ML-r2SCAN gives CuCoY₄ (space group C2/c) an enthalpy of formation of -0.05 eV atom⁻¹. ML-r2SCAN with HSE06 band edges predicts that a F dopant on an As site (FAs) in Mg₅BaAs₄ (space group P3̄m1) (in the growth that favours it most) (remark: further charges may be stable) has a ΔH_f (E_F = E_VBM + E_g/2) of 1.03 eV.